Please note that all values here are machine-learned estimates of the indicated method's results, not actual calculations or measurements. Some random noise has been added.

Note that the ML-r2SCAN film-substrate work of separation (including relaxation, with the impurity remaining on the surface where it is more stable) for the Na(110)/OsB2(110) (ruthenium diboride structure) interface after the addition of 9.0 atoms/nm² of O (remark: not checked against measurements) is 2.2 J/m².
The relaxed separation work (lower of the values for leaving the impurity on the film or on the substrate) that ML-r²SCAN+rVV10 assigns to Tl(0001) on MoSi2(101) (molybdenum disilicide structure) with 10.6 F atoms per square nanometre trapped beneath the film (remark: this method has passed no lab check, and failed one on pairs that react) is 0.61 J/m².
Next is the Rh(111)/MoN(10-11) (δ-MoN structure) stack with 3.9e14 atoms/cm² of Mn between the layers (remark: not checked against measurements), where ML-r2SCAN puts the interfacial work of separation at about 3.06 J/m².
For the Mo(110)/Pd2Si(10-11) (Fe2P structure) junction incorporating 4.7 atoms/nm² of H (remark: this method has passed no lab check, and failed one on pairs that react), the ML-r²SCAN+rVV10 relaxed film-substrate work of separation is 3.1 J/m².
Using ML-r²SCAN+rVV10, we find that the relaxed adhesion energy (work per area to split the interface, minimized over which surface keeps the impurity) for MoB2(10-14) (rhombohedral MoB2 structure) covered first with 1.1e15 atoms/cm² of O and then with CoAl(110) (remark: this method has passed no lab check, and failed one on pairs that react) is 1.01 J/m².
The separation energy per unit area (after relaxation, impurity kept on the side that minimizes the energy) that ML-r2SCAN assigns to Ag(111) on OsO2(101) (rutile structure) with F at 10.2 atoms per nm² where the two meet (remark: not checked against measurements) is 1.7 J/m².
For W(110) on B-terminated HfB2(0001) (aluminium diboride structure) with 4.7e14 atoms/cm² of H where the two meet (remark: not checked against measurements), the interfacial work of separation (both surfaces relaxed, impurity retained by the one that binds it more strongly) at the ML-r2SCAN level of theory is about 4.1 J/m².
For the relaxed separation work (lower of the values for leaving the impurity on the film or on the substrate) of a layer of Al(001) on a substrate of Al-terminated AlB2(0001) (aluminium diboride structure) with Cl at 4.3 atoms per nm² sandwiched between them (remark: not checked against measurements), ML-r2SCAN yields 0.48 J/m².
Turning to the Ni(111)/HfO2(001) (baddeleyite structure) junction incorporating Mg at a coverage of 2/3 ML (remark: this method failed a lab check: a work of adhesion's change between two substrates), the ML-r²SCAN+rVV10 relaxed film-substrate work of separation amounts to 1.31 J/m².
What does ML-r2SCAN give for the relaxed separation work (lower of the values for leaving the impurity on the film or on the substrate) of Co(0001) deposited over F at a dose of 8.2e14 cm^-2 on HfO2(111) (baddeleyite structure) (remark: not checked against measurements)? about 1.04 J/m².
Entry for TiAl(101) on HfO2(210) (polar orthorhombic hafnia structure) with an amount of Mg equivalent to 1/2 ML trapped beneath the film (remark: this method failed a lab check: a work of adhesion's change between two substrates): ML-r²SCAN+rVV10 separation energy per unit area (after relaxation, impurity kept on the side that minimizes the energy) = 1.84 J/m².
Within the ML-r²SCAN+rVV10 approximation, the work of separation (relaxed, with the impurity staying on whichever surface gives the lower energy) for the Pb(111)-on-Nb-terminated NbB2(0001) (aluminium diboride structure) interface carrying C impurities at 2.7e14 cm⁻² (remark: this method has passed no lab check, and failed one on pairs that react) takes the value 2.38 J/m².
For In(101) deposited over 8.3 Zr atoms per square nanometre on Ta-terminated Ta2N(0001) (ε-Fe2N structure) (remark: not checked against measurements), we find the ML-r2SCAN relaxed separation work (lower of the values for leaving the impurity on the film or on the substrate) to be 2.77 J/m².
The relaxed work of separation obtained with ML-r²SCAN+rVV10 for Cu(111) on Zr-terminated ZrB2(0001) (aluminium diboride structure) with 3.3 atoms of C per square nanometre where the two meet (remark: this method has passed no lab check, and failed one on pairs that react) is 3.8 J/m².
